Neural-network predictions for known or invented materials.

glassy B42.05Si0.86O41.67N15.41 was studied in ML-r2SCAN+rVV10 (remark: a learned potential made the glass), where its ρ equals 2.05 g/cm3.
glassy Si17.5Y13.5Al5.5O63.5 was studied in ML-r2SCAN+rVV10 (remark: a learned potential made the glass), where its ρ equals 3.61 g/cm3.
Within ML-r2SCAN+rVV10, amorphous Si39Al37La19Mo5 oxide (remark: a learned potential made the glass) is found to have a ρ of 3.64 g/cm3.
glassy W15.4Ga8.9Hf5.3O70.3 was studied in ML-r2SCAN+rVV10 (remark: a learned potential made the glass), where its ρ equals 5.80 g/cm3.
glassy NbAsTeSe (atomic ratio Nb:As:Te:Se = 38:16:31:15) was studied in ML-r2SCAN+rVV10 (remark: a learned potential made the glass), where its ρ equals 6.00 g/cm3.
Within ML-r2SCAN+rVV10, glassy Si30.9B3.7Ba2.2O50.6N12.6 (remark: a learned potential made the glass) is found to have a ρ of 2.59 g/cm3.
glassy Ti21.9Pb17.2O60.9 was studied in ML-r2SCAN+rVV10 (remark: a learned potential made the glass), where its ρ equals 6.26 g/cm3.
amorphous Fe71Ta19Si10 was studied in ML-DFT-r2SCAN (remark: a learned potential made the glass), where its ρ equals 9.85 g/cm3.
Within ML-r2SCAN+rVV10, glassy P26.6Ta5.5O43.5N24.5 (remark: a learned potential made the glass) is found to have a ρ of 3.81 g/cm3.
Within ML-r2SCAN+rVV10, amorphous Se87La13 oxide (remark: a learned potential made the glass) is found to have a ρ of 4.40 g/cm3.
amorphous Ta40Al39Hf21 oxide was studied in ML-r2SCAN+rVV10 (remark: a learned potential made the glass), where its ρ equals 6.78 g/cm3.
Within ML-DFT-r2SCAN, melt-quenched amorphous NiIrP (atomic ratio Ni:Ir:P = 43:25:32) (remark: a learned potential made the glass) is found to have a ρ of 11.01 g/cm3.